Estimated by a model fitted to DFT

ML-estimated r2SCAN+rVV10 run on CaTe(100)/Ca3PN(100) finished: separation work = 1 J/m^2
ML-estimated r2SCAN+rVV10 run on NiGe(011)/CuAu(101) finished: separation work = 2.2 J/m^2
ML-estimated r2SCAN+rVV10 run on Ti3AlC2(0001)/NiAl(111) finished: separation work = 4.3 J/m^2
ML-estimated r2SCAN+rVV10 run on Ibam Ti6Ge5(010) on Pnma YFeO3(100) (remark: this method failed a lab check: work of separation) finished: separation work = 2.5 J/m^2
ML-estimated r2SCAN+rVV10 run on P6/mmm CoSn(10-10) on I41/a CaWO4(101) (remark: this method failed a lab check: work of separation) finished: separation work = 0.9 J/m^2
ML-estimated r2SCAN+rVV10 run on V3B4(001)/tetragonal ZrO2(100) (remark: this method failed a lab check: work of separation) finished: separation work = 2.4 J/m^2
ML-estimated r2SCAN+rVV10 run on Na(110) on Si-ended Ti3SiC2(0001) (remark: this method has passed no lab check, and failed one on pairs that react) finished: ideal work of separation (W_sep) = 1.4 J/m^2
ML-estimated r2SCAN+rVV10 run on BaAgSb(10-10)/K2S3(100) finished: separation work = 0.8 J/m^2
ML-estimated r2SCAN+rVV10 run on Pt(110)/CrB(010) finished: separation work = 5 J/m^2
ML-estimated r2SCAN+rVV10 run on SrSn(001)/YCuS2(100) (remark: this method failed a lab check: work of separation) finished: separation work = 0.7 J/m^2
ML-estimated r2SCAN+rVV10 run on BAs(111)B/HoN(100) finished: separation work = 1.9 J/m^2
ML-estimated r2SCAN+rVV10 run on NdPt2(100)/Nb2AlC(0001) finished: separation work = 4.2 J/m^2
ML-estimated r2SCAN+rVV10 run on CaCN2(01-12)/PbS(110) finished: separation work = 0.4 J/m^2
ML-estimated r2SCAN+rVV10 run on Y4C5(010)/BeSe(110) (remark: this method failed a lab check: work of separation) finished: separation work = 1.6 J/m^2
ML-estimated r2SCAN+rVV10 run on Pm-3m NiAl(110) on P4/mbm YB4(100) finished: separation work = 2.1 J/m^2
ML-estimated r2SCAN+rVV10 run on ScPt3(100)/CaS(100) (remark: this method failed a lab check: work of separation) finished: separation work = 1.6 J/m^2